According to ML-r²SCAN+rVV10, RbLuS2 (R-3m, #166) (remark: without LO-TO splitting) has a highest optical phonon frequency at Γ of 286 cm-1.

According to ML-HSEsol, K7La3Ti3W2O20 (P-1, #2) (remark: without LO-TO splitting) has a highest optical phonon frequency at Γ of 914 cm-1.

According to ML-r²SCAN, MgHfPd2Bi2 (P-6, #174) (remark: without LO-TO splitting) has a highest optical phonon frequency at Γ of 205 cm-1.

At the ML-r²SCANh level, Ca7VMo8O32 (P1) (remark: without LO-TO splitting) shows a highest optical phonon frequency at Γ of 940 cm-1.

According to ML-r²SCAN+rVV10, Ba2Sb7I (P21/m, #11) (remark: without LO-TO splitting) has a highest optical phonon frequency at Γ of 182 cm-1.

At the ML-r²SCAN level, Hf3Ti9Sb8C8 (R3m, #160) (remark: without LO-TO splitting) shows a highest optical phonon frequency at Γ of 701 cm-1.

At the ML-r²SCAN+rVV10 level, Si3As2S6 (R3m, #160) (remark: without LO-TO splitting) shows a highest optical phonon frequency at Γ of 603 cm-1.

At the ML-r²SCAN level, ZrNiGe (F-43m, #216) (remark: without LO-TO splitting) shows a highest optical phonon frequency at Γ of 242 cm-1.

According to ML-r²SCAN, NaBaAlH6 (Imma, #74) (remark: without LO-TO splitting) has a highest optical phonon frequency at Γ of 1605 cm-1.

According to ML-r²SCAN, Ca3Y2HO6 (Pmc21, #26) (remark: without LO-TO splitting) has a highest optical phonon frequency at Γ of 1546 cm-1.

According to ML-r²SCAN, barium pyroborate (Ba2B2O5) (P21/c, #14) (remark: without LO-TO splitting) has a highest optical phonon frequency at Γ of 1421 cm-1.

According to ML-r²SCAN+U, CaSi2AsO4 (C2) (remark: without LO-TO splitting) has a highest optical phonon frequency at Γ of 1036 cm-1.